Q: What does ML-r2SCAN+rVV10 give for In$_{21.1}$Ga$_{9.1}$W$_{6.2}$O$_{63.7}$ glass (remark: a learned potential made the glass)?
A: The mass per unit volume is 6.57 g/cm3.

Task: estimate the ML-r2SCAN+rVV10 result for amorphous Ir53In32Ge15 oxide (remark: a learned potential made the glass).
Answer: mass per unit volume 7.43 g/cm3

Q: What does ML-r2SCAN meta-GGA give for amorphous W68Hf23Si9 (remark: a learned potential made the glass)?
A: The mass per unit volume is 16.06 g/cm3.

Q: What does ML-r2SCAN+rVV10 give for amorphous Ge18Sb6As8S68 (remark: a learned potential made the glass)?
A: The mass per unit volume is 2.88 g/cm3.

Q: What does ML-r2SCAN+rVV10 give for Sn$_{23.9}$Ga$_{7.4}$In$_{3.9}$O$_{64.8}$ glass (remark: a learned potential made the glass)?
A: The mass per unit volume is 6.42 g/cm3.

Q: What does ML-r2SCAN+rVV10 give for amorphous SiNaAlOx (Si:Na:Al = 53:32:15) (remark: a learned potential made the glass)?
A: The mass per unit volume is 2.37 g/cm3.

Task: estimate the ML-r2SCAN+rVV10 result for amorphous Ca46Se43B11 oxide (remark: a learned potential made the glass).
Answer: mass per unit volume 3.71 g/cm3

Q: What does ML-r2SCAN+rVV10 give for B$_{25.5}$Mg$_{13.8}$P$_{2.5}$O$_{58.2}$ glass (remark: a learned potential made the glass)?
A: The mass per unit volume is 2.39 g/cm3.

Task: estimate the ML-r2SCAN meta-GGA result for BiN glass (atomic ratio Bi:N = 71:29) (remark: a learned potential made the glass).
Answer: mass per unit volume 7.81 g/cm3

Task: estimate the ML-r2SCAN+rVV10 result for Ti$_{22}$Mg$_{13.6}$Sn$_{2.3}$O$_{62.1}$ glass (remark: a learned potential made the glass).
Answer: mass per unit volume 3.90 g/cm3

Q: What does ML-r2SCAN+rVV10 give for BaSiTe glass (atomic ratio Ba:Si:Te = 19:21:60) (remark: a learned potential made the glass)?
A: The mass per unit volume is 4.75 g/cm3.

Task: estimate the ML-r2SCAN+rVV10 result for amorphous S54Zr46 oxide (remark: a learned potential made the glass).
Answer: mass per unit volume 3.79 g/cm3

Q: What does ML-r2SCAN+rVV10 give for amorphous As15Hf85 (remark: a learned potential made the glass)?
A: The mass per unit volume is 13.15 g/cm3.

Task: estimate the ML-r2SCAN+rVV10 result for Ti$_{26.5}$Li$_{13.7}$O$_{59.8}$ glass (remark: a learned potential made the glass).
Answer: mass per unit volume 3.59 g/cm3

Q: What does ML-r2SCAN meta-GGA give for NiHfCo glass (atomic ratio Ni:Hf:Co = 81:16:3) (remark: a learned potential made the glass)?
A: The mass per unit volume is 10.71 g/cm3.

Q: What does ML-r2SCAN+rVV10 give for amorphous Hf41Y37Zr22 oxide (remark: a learned potential made the glass)?
A: The mass per unit volume is 7.06 g/cm3.